Estimates, from a fitted model

RbLaHg2Se4 shows an ML-estimated E_g of around 2.0 eV.